Calculated results with some random noise added

α-Al2O3, nearest-neighbor pair of an O vacancy and a Hf_Al substitution by approximate HSE06 -> complex binding energy for total charge +3 -1.17 eV
β-Si3N4 (P63/m), substitutional P on the Si site next to P at a site normally held by Si by approximate HSE06 -> binding energy in the neutral charge state 3.72 eV
crystalline InGaZnO4, with Ga and Zn ordered in rows, Sn on Ga's site next to interstitial F by approximate HSE06 (remark: F_i can rearrange into a lower defect) -> binding energy when E_F lies at the valence band's top -0.29 eV
hafnon, HfSiO4, La_Hf-N_O complex by approximate HSE06 (remark: the host may rearrange around La_Hf–N_O(+3)) -> stabilization energy of the pair in La_Hf(-1) + N_O(+4) → La_Hf–N_O(+3) 1.67 eV